Approximate values: calculated results with some random noise added.

Within the approximate HSE06 with spin–orbit coupling approximation, the CBO (In0.75Ga0.25As0.875P0.125 − In0.8125Al0.0625Ga0.125P) for In0.8125Al0.0625Ga0.125P/In0.75Ga0.25As0.875P0.125, (001) orientation, at the in-plane lattice constant of InP takes the value about -0.7 eV.
Property: Eb for (P_Si–O_i)′′′ from P_Si′ + O_i′′ (positive if bound); system: a defect pair of interstitial O and a P dopant on a Si site (O_i–P_Si) in beta-silicon nitride (remark: the host may rearrange around P_Si–O_i(-3); the host may rearrange around O_i(-2)); approximate DFT-r2SCAN value: about 0.05 eV.
Approximate DFT-r2SCAN E_seg at the most stable site for Sc in Ir at 750 K: about -0.8 eV.
The value we adopt for the approximate HSE06 with spin–orbit coupling CBO (Hg0.6875Zn0.3125S0.25Se0.75 − Cd0.9375Mg0.0625S) of Cd0.9375Mg0.0625S/Hg0.6875Zn0.3125S0.25Se0.75, (001) orientation, at the in-plane lattice constant of InP is about -0.94 eV.
Result for substitutional Sn on Ge or Si sites at the Si0.75Ge0.25/Si(110) interface (0.6×10¹⁴ cm⁻²) (remark: the alloy is an ordered stand-in), approximate DFT-r2SCAN level, band offset shift (Si0.75Ge0.25 − Si): 0.0 eV.
Question: For CdS0.1875Se0.8125/MgS0.0625Se0.4375Te0.5, (001) orientation, at the in-plane lattice constant of ZnTe, what is the VBO (CdS0.1875Se0.8125 − MgS0.0625Se0.4375Te0.5) in approximate HSE06 with spin–orbit coupling? Answer: about -0.1 eV.
